Estimated by a model fitted to DFT

Calculations on Ta(110) on SiO2(111) (α-cristobalite structure) with estimated r2SCAN+rVV10 (remark: this method failed a lab check: a work of adhesion's change between two substrates) yield a work of separation of 1.41 J/m². Calculations on the TaP (001)/AuI (001) interface with estimated r2SCAN+rVV10 (remark: this method failed a lab check: work of separation) yield a work of separation of 1.91 J/m². Calculations on V(110) on TaN(11−20) (ε-TaN structure) with estimated r2SCAN+rVV10 (remark: this method has passed no lab check, and failed one on pairs that react) yield a work of separation of 4.7 J/m². With estimated r2SCAN+rVV10, we obtain for the fcc Co (100)/TbAs (100) interface a work of separation of 2.47 J/m².